Estimated by a model fitted to DFT

When Ca substituting for Al complexed with As substituting for N in w-AlN is calculated with surrogate DFT-HSE06, the pair binding energy for (As_N–Ca_Al) (q = +4) from As_N (q = +3) + Ca_Al (q = +1) (positive means attraction) is 2.55 eV.
When Cl substituting for O complexed with C substituting for O in rutile SnO2 is calculated with ML-predicted DFT-HSE06 (remark: shallow levels aren't counted), the E(+3/+5) - E_VBM is 1.14 eV.
When a Be interstitial complexed with As substituting for O in quartz (SiO2) (P3221) is calculated with ML-DFT-HSE06 (remark: shallow levels aren't counted), the E(+1/+2) - E_VBM is 1.21 eV.
When Y substituting for La complexed with Be substituting for La in hexagonal La2O3 (P-3m1) is calculated with ML-DFT-HSE06, the pair binding energy for (Be_La–Y_La) (q = -1) from Be_La (q = -1) + Y_La (q = 0) (positive means attraction) is 0.16 eV.